Surrogate-model predictions

monoclinic HfO2 (P21/c), Ba on Hf's site next to Sr on Hf's site | ML-HSE06 | binding energy (E$_{F}$ = E$_{v}$ + E$_{g}$/2, positive if bound) -0.38 eV
cubic diamond (C), manganese-chlorine pair (Mn$_\text{i}$–Cl$_\text{C}$) | ML-HSE06 | binding energy (Cl$_\text{C}^{+2}$ + Mn$_\text{i}^{+1}$ → (Cl$_\text{C}$–Mn$_\text{i}$)$^{+3}$, positive if bound) -0.47 eV
cubic Sc$_{2}$O$_{3}$, chlorine-germanium pair (Cl$_\text{i}$–Ge$_\text{Sc}$) | estimated HSE06 | binding energy (Ge$_\text{Sc}^{-1}$ + Cl$_\text{i}^{0}$ → (Ge$_\text{Sc}$–Cl$_\text{i}$)$^{-1}$, positive if bound) 0.91 eV
4H-SiC (P6$_{3}$mc), zinc-phosphorus pair (Zn$_\text{Si}$–P$_\text{Si}$) | ML-estimated HSE06 | binding energy (n-type limit, E$_{F}$ = E$_{c}$, positive if bound) 0.99 eV
beta-Ga2O3 (C2/m), interstitial C next to interstitial Li | ML-predicted HSE06 | binding energy (E$_{F}$ = E$_{v}$ + E$_{g}$/2, positive if bound) -0.45 eV
ceria (CeO$_{2}$) (Fm$\bar{3}$m), tantalum-aluminum pair (Ta$_\text{Ce}$–Al$_\text{Ce}$) | surrogate HSE06 | binding energy (neutral defects, positive if bound) 2.8 eV
Si$_{2}$N$_{2}$O (Cmc2$_{1}$), nickel-beryllium pair (Ni$_\text{i}$–Be$_\text{Si}$) | ML-HSE06 | binding energy (Be$_\text{Si}^{0}$ + Ni$_\text{i}^{+1}$ → (Be$_\text{Si}$–Ni$_\text{i}$)$^{+1}$, positive if bound) 2.22 eV
bixbyite In2O3 (Ia-3), C on O's site next to Sc on In's site | ML-estimated HSE06 | binding energy (neutral defects, positive if bound) 0.21 eV